cubic TiC(100)/cubic InAs(111)A interface; ML-r²SCAN+rVV10 with HSE06 band edges (remark: this method failed a lab check); electron injection barrier -0.1 eV
tetragonal NbPd₃(001)/monoclinic ZnSiO₃(100) interface; ML-r²SCAN+rVV10 with HSE06 band edges (remark: this method failed a lab check); electron injection barrier 1.2 eV
Pm-3m Ti3InN(110) on I4/mmm K2MgH4(001); ML-r²SCAN+rVV10 with HSE06 band edges (remark: this method failed a lab check); electron injection barrier 0.9 eV
orthorhombic NiSi(001)/orthorhombic K₂PtS₂(011) interface; ML-r²SCAN+rVV10 with HSE06 band edges (remark: this method failed a lab check); electron injection barrier 0.7 eV
hexagonal Cr₂AlC(0001)/monoclinic Nb₂O₅(100) interface; ML-r²SCAN+rVV10 with HSE06 band edges (remark: this method failed a lab check); electron injection barrier 0.5 eV
cubic LaB₆(111)/rhombohedral SrCN₂(011̄2) interface; ML-r²SCAN+rVV10 with HSE06 band edges (remark: this method failed a lab check); electron injection barrier 1.8 eV
Pm-3m Ti3InN(111) on R32 Ga7Te10(01-12); ML-r²SCAN+rVV10 with HSE06 band edges (remark: this method failed a lab check); electron injection barrier 0.8 eV
tetragonal TiAl₃(112)/TiO₂(101) [P4₂/mnm] interface; ML-r²SCAN+rVV10 with HSE06 band edges (remark: this method failed a lab check); electron injection barrier 0.5 eV
cubic YMg(110)/tetragonal AgGaS₂(110) interface; ML-r²SCAN+rVV10 with HSE06 band edges (remark: this method failed a lab check); electron injection barrier 0.3 eV
P63/mmc NiSb(0001) on F-43m BN(100); ML-r²SCAN+rVV10 with HSE06 band edges (remark: this method failed a lab check); electron injection barrier 3.6 eV
Pnma HfSi(210) on P63/mmc InGaO3(11-20); ML-r²SCAN+rVV10 with HSE06 band edges (remark: this method failed a lab check); electron injection barrier -0.1 eV
hexagonal WN(101̄0)/hexagonal Ba₄Ta₂O₉(0001) interface; ML-r²SCAN+rVV10 with HSE06 band edges (remark: this method failed a lab check); electron injection barrier 4.9 eV